Surrogate-model predictions

At the ML-r²SCAN level, interstitial W diffusion in zinc blende gallium arsenide [F4̄3m] (neutral charge state) shows a migration barrier of 1.2 eV.

According to estimated r²SCAN, interstitial Ru diffusion in polar orthorhombic hafnia [Pca2₁] (2+ charge state) has a migration barrier of 3.21 eV.